ML-r2SCAN predicts that Hg3F4 (space group I-42d, #122) has a predicted volumetric deformation potential of the energy gap of 2.96 eV.
ML-r²SCAN+rVV10 gives SnZrTe3Se (space group Cmc21, #36) a predicted volumetric deformation potential of the energy gap of 2.38 eV.
ML-r2SCAN gives silver tetrafluoroborate (AgBF4) (space group Cmcm, #63) a predicted volumetric deformation potential of the energy gap of 0.48 eV.
ML-r²SCAN+U predicts that NiTl2Rb2O6 (space group R-3c, #167) has a predicted volumetric deformation potential of the energy gap of -1.18 eV.
ML-r2SCAN predicts that Ta3Mg2Ca10N13 (space group P31m, #157) has a predicted volumetric deformation potential of the energy gap of -0.38 eV.
ML-r²SCAN+rVV10 predicts that BiNaKFr (space group P-3m1, #164) has a predicted volumetric deformation potential of the energy gap of -2.52 eV.
ML-r²SCAN+rVV10 gives Pb2PdMoO6 (space group P21/m) a predicted volumetric deformation potential of the energy gap of 2.43 eV.
ML-r²SCAN+U gives CdTi4(PO4)6 (space group P-1) a predicted volumetric deformation potential of the energy gap of -3.59 eV.